Machine-learning estimates, not calculations

We ran surrogate HSE06 on Mn on Hf's site next to Sc on Hf's site in monoclinic HfO2 and found that its binding energy (positive if they attract) (Mn_Hf(-1) + Sc_Hf(-1) → Mn_Hf–Sc_Hf(-2)) is -0.07 eV.
We ran ML-predicted HSE06 on the B_N-W_B pair in hexagonal BN and found that its binding energy (positive if they attract) (B_N(0) + W_B(+3) → B_N–W_B(+3)) is 2.56 eV.
We ran ML-predicted HSE06 on a nearest-neighbor pair of a Si atom occupying an In site and a K atom occupying an In site in bixbyite In2O3 and found that its binding energy with pair and constituents neutral is 3.01 eV.
We ran surrogate HSE06 on F on the O site paired with Mo in place of one Ga atom in β-Ga2O3 and found that its binding energy with the Fermi level at the conduction band's bottom is 0.07 eV.
When a W_Al substitution next to W substituting for Al in α-Al2O3 [R-3c] is calculated with surrogate HSE06, the binding energy of the pair in charge state +6 is -3.08 eV.
When a complex of hafnium substituting for silicon and sodium on the silicon site in alpha-quartz SiO2 is calculated with estimated HSE06, the binding energy (positive if they attract) (between neutral defects) is 1.21 eV.
We ran ML-HSE06 on Ba on In's site next to Si on In's site in CuAu-I ordered InGaAs2 [P-4m2] (an ordered alloy) and found that its binding energy of the neutral pair is 1.12 eV.
When a complex of interstitial Cr and a Fe interstitial in c-Si is calculated with ML-HSE06, the binding energy (positive if they attract) (Cr_i(0) + Fe_i(0) → Cr_i–Fe_i(0)) is 0.56 eV.